Estimated by a model fitted to DFT

A-lanthanum oxide, substitutional Sc on the La site neighboring H in an interstitial position | ML-estimated HSE06 (remark: shallow levels aren't counted) | trap level E$_t$ − E$_v$ (-/+) 3.47 eV
cuprous oxide (No. 224), diffusion of interstitial In, cuprite, q=+3 | ML-estimated r2SCAN | migration barrier 0.62 eV
gallium arsenide, migration of the Re$_\text{Ga}$–Va$_\text{Ga}$ pair, q=-3 | ML-r2SCAN | migration barrier 2.19 eV
ZrO2 (P21/c), C migration by the vacancy mechanism, monoclinic, on O's site, paired with a vacancy of O, charge +2 | ML-estimated r2SCAN | migration barrier 2.24 eV
alpha-quartz SiO2 (P3221), N on O's site next to Na on Si's site | ML-HSE06 (remark: shallow levels aren't counted) | trap level E$_t$ − E$_v$ (+/2+) 1.68 eV
silicon, substitutional Be neighboring Li in an interstitial position | ML-predicted HSE06 | complex binding energy (Be$_\text{Si}$′′ + Li$_\text{i}^{•}$ → (Be$_\text{Si}$–Li$_\text{i}$)′, energy cost of separating the pair) 0.98 eV
disilicon dinitride oxide (No. 36), diffusion of interstitial Mn, orthorhombic, q=0 | ML-r2SCAN | migration barrier 0.43 eV
alpha-Al2O3 (R-3c), Fe on Al's site next to Zn on Al's site | ML-predicted HSE06 | complex binding energy (Fe$_\text{Al}^{•}$ + Zn$_\text{Al}$′ → (Fe$_\text{Al}$–Zn$_\text{Al}$)$^{×}$, energy cost of separating the pair) 0.69 eV
InGaZnO4 (P2/m), vacancy of Ga next to interstitial Cr, an ordered alloy | estimated HSE06 | complex binding energy (Va$_\text{Ga}$′ + Cr$_\text{i}^{••}$ → (Va$_\text{Ga}$–Cr$_\text{i}$)$^{•}$, energy cost of separating the pair) 5.18 eV
4H-silicon carbide, substitutional Ga on the Si site neighboring substitutional Li on the C site | estimated HSE06 | complex binding energy (neutral defects, energy cost of separating the pair) 2.08 eV
titanium carbide (No. 225), migration of the Ta$_\text{C}$–Va$_\text{C}$ pair, rock-salt | surrogate r2SCAN | migration barrier 4.9 eV
InGaAs$_2$ (No. 115), diffusion of interstitial Pt, ordered zinc-blende, q=0 | ML-estimated r2SCAN | migration barrier 0.49 eV